# Values estimated by a neural network for possibly hypothetical materials

With ML-DFT-HSE06, we obtain for Ga1 Li1 O6 Sb1 Tl1 [R3, No. 146] a predicted electronic band gap of 2.6 eV.